According to ML-r2SCAN+rVV10, a Pb(001)/Si-ended La2SiO5(010) (X1 oxyorthosilicate type) stack (remark: this method failed a lab check) has an ideal work of separation (W_sep) of 0.41 J/m2.

According to ML-r2SCAN+rVV10, an AgMg(110)/Li3PO4(010) (lithiophosphate type) stack (remark: this method failed a lab check) has an ideal work of separation (W_sep) of 0.49 J/m2.

At the ML-r2SCAN+rVV10 level, RuAl(110) on ThO2(110) (fluorite structure) (remark: this method failed a lab check) shows an ideal work of separation (W_sep) of 1.25 J/m2.

According to ML-r2SCAN+rVV10, a Tl(0001)/AlPO4(10−12) (berlinite type) stack (remark: this method failed a lab check) has an ideal work of separation (W_sep) of 0.24 J/m2.

According to ML-r2SCAN+rVV10, a Rh(111)/MoB2(01−12) (rhombohedral MoB2 type) stack (remark: this method failed a lab check) has an ideal work of separation (W_sep) of 4.33 J/m2.

At the ML-r2SCAN+rVV10 level, a CoAl(110)/VB(111) (CrB type) stack (remark: this method failed a lab check) shows an ideal work of separation (W_sep) of 4.37 J/m2.

According to ML-r2SCAN+rVV10, a Pt(001)/TiC(001) (rock salt type) stack (remark: this method failed a lab check) has an ideal work of separation (W_sep) of 3.59 J/m2.

At the ML-r2SCAN+rVV10 level, Rh(111) on OsB2(110) (ruthenium diboride structure) (remark: this method failed a lab check) shows an ideal work of separation (W_sep) of 4.60 J/m2.